Learned estimates of DFT results for materials that may not exist (not simulated directly):

Al₃CdCu₂Ir₂ [P3m1]
functional: ML-r²SCAN
longitudinal sound speed: 4.82 km/s

NaGe₂N₃ [Cmc2₁]
functional: ML-HSE06
refractive index: 2.08

Na₃MnAl₃S₈ [R3̄m]
functional: ML-r2SCAN + SOC
valence spin splitting: 0.00 meV

KY₉Sn₁₅Sb₁₂Rh₄ [P4mm]
functional: ML-r²SCAN
interband ε2 (1.5 eV): 23.4